Estimates, from a fitted model

# ML-estimated thermal conductivity [W/(m K)]
BiS | 0.94
La6Ag3S10I | 0.84
Cu7.3Ag0.7GeS6 | 0.75
Hf3S3Sb4 | 8.6
TiFeSb0.2P0.8 | 6.0
ZrW3O8 | 6.0
Zn2Au3Cl13 | 1.11
ZnTiSe3 (space group P6_3/mmc) | 1.11
S12Sn3Tb4 | 1.15
Yb3Fe5O12 | 5.2
Na2Y2Bi3B3Se13 | 0.59
TmPtSb | 3.01
InPS3 (space group R-3) | 1.67
Cu0.88Ag0.06Ge0.04PbTe2 | 0.81
Ca2Nb3Sb3Ga4S11 | 1.14
Rb2Ge2O5 | 2.06